compound	symmetry	case	method	remark	result
orthorhombic ordered SrSe0.25S0.75	Cmmm, No. 65	T = 300 K	ML-r2SCAN+rVV10	-	κ_L (isotopically pure) 9 W/(m K)
melt-quenched amorphous (Al2O3)0.57(La2O3)0.43	-	-	ML-DFT-r2SCAN	a learned potential made the glass	formation energy -3.4 eV per atom